The following values are all machine-learning estimates of the named functional's results, rather than calculations or measurements. Some random noise has been added.

This section concerns the interface between Tl(0001) and C40-type TaSi2(10-11) containing B at an areal density of 8.1 nm^-2 (remark: this method has passed no lab check, and failed one on pairs that react), whose relaxed separation work in ML-r2SCAN+rVV10 is 1.1 J/m².
ML-r2SCAN+rVV10 relaxed separation work for the interface between Ru(0001) and MgO(110) (rock salt structure) containing 8.0 atoms/nm² of F (remark: this method failed a lab check: a work of adhesion's change between two substrates): 2.25 J/m².
The ML-r2SCAN result for the relaxed work of separation (cost per unit area of detaching the film, with the impurity on the more favourable face) of a layer of Al3Sc(111) on a substrate of rock salt-type TaN(001) with a sheet density of 4.2e14 S atoms per cm² sandwiched between them (remark: not checked against measurements) is 0.6 J/m2.
Entry for Cu(111) on rutile-type IrO2(101) with 8.2 Cl atoms per square nanometre trapped beneath the film (remark: this method has passed no lab check, and failed one on pairs that react): ML-r2SCAN+rVV10 relaxed work of separation (cost per unit area of detaching the film, with the impurity on the more favourable face) = 0.9 J/m2.
